an ML model of a learned potential gives amorphous As34Si6Se60 a density of 4.01 g/cm³. an ML model of a learned potential gives Ge0.04Si0.09Te0.87 glass a density of 5.33 g/cm³. an ML model of a learned potential predicts that Si0.29Sb0.1Te0.33S0.28 glass has a density of 3.41 g/cm³. an ML model of a learned potential predicts that Mg0.61Si0.27La0.12O1.33 glass has a density of 3.46 g/cm³. an ML model of a learned potential gives Ge0.11As0.89 glass a density of 4.60 g/cm³. an ML model of a learned potential predicts that amorphous Al22Sb5Se73 has a density of 4.07 g/cm³. an ML model of a learned potential gives amorphous As41Ga15Se44 a density of 4.52 g/cm³. an ML model of a learned potential predicts that Si0.36La0.34Al0.3O1.68 glass has a density of 4.02 g/cm³. an ML model of a learned potential predicts that silicon aluminum magnesium titanium oxynitride glass (Al/(Si+Al+Mg+Ti) = 0.27, Mg/(Si+Al+Mg+Ti) = 0.13, Ti/(Si+Al+Mg+Ti) = 0.12, N/(N+O) = 0.28) has a density of 2.82 g/cm³. an ML model of a learned potential predicts that Y0.38Al0.32Si0.3O1.65 glass has a density of 3.69 g/cm³. an ML model of a learned potential predicts that Si0.73Mg0.27O1.73 glass has a density of 2.36 g/cm³. an ML model of a learned potential predicts that aluminum silicon strontium oxynitride glass (Si/(Al+Si+Sr) = 0.4, Sr/(Al+Si+Sr) = 0.07, N/(N+O) = 0.37) has a density of 3.00 g/cm³. an ML model of a learned potential predicts that Ge0.25Si0.17Se0.58 glass has a density of 3.88 g/cm³. an ML model of a learned potential gives Ge0.17As0.27Se0.08S0.48 glass a density of 3.13 g/cm³. an ML model of a learned potential predicts that Ga0.05Si0.07S0.88 glass has a density of 2.01 g/cm³. an ML model of a learned potential gives Ga0.14Ge0.63Si0.04S0.19 glass a density of 4.42 g/cm³. an ML model of a learned potential gives Ge0.26Se0.74 glass a density of 3.88 g/cm³. an ML model of a learned potential gives Si0.87Mg0.13O1.87 glass a density of 2.25 g/cm³. an ML model of a learned potential predicts that Si0.61Sr0.28Al0.11O1.665 glass has a density of 2.99 g/cm³. an ML model of a learned potential gives Si0.69Mg0.31O1.69 glass a density of 2.40 g/cm³. an ML model of a learned potential predicts that Ga0.17Ge0.2S0.63 glass has a density of 3.00 g/cm³. an ML model of a learned potential gives As0.63Te0.31Se0.06 glass a density of 5.04 g/cm³. an ML model of a learned potential predicts that amorphous Ge15Si85 has a density of 3.99 g/cm³. an ML model of a learned potential predicts that silicon aluminum oxynitride glass (Al/(Si+Al) = 0.3, N/(N+O) = 0.22) has a density of 2.58 g/cm³.